# Properties predicted by machine learning for known or invented materials (not simulated directly)

[ML-r²SCAN+rVV10] melt-quenched amorphous Zr15Hf11.6Lu4.8Ti2.7O65.9 (remark: a learned potential made the glass): formation energy = -3.69 eV/atom